Machine-learning estimates, not calculations

C11b TaNi2 (110) on hexagonal CuS (0001) was studied in surrogate r2SCAN+rVV10, where its ideal work of separation (W_sep) equals 2.81 J/m2.

Within surrogate r2SCAN+rVV10, cubic ZnSe2 (110) on cubic perovskite RbCaF3 (110) is found to have an ideal work of separation (W_sep) of 0.88 J/m2.

Within surrogate r2SCAN+rVV10, orthorhombic BaAg2 (011) on orthorhombic PtGe2 (010) is found to have an ideal work of separation (W_sep) of 1.51 J/m2.

rock salt-structured ScN (001) covered by Cu3Au (111) was studied in surrogate r2SCAN+rVV10 (remark: this method failed its lab check), where its separation work equals 1.45 J/m2.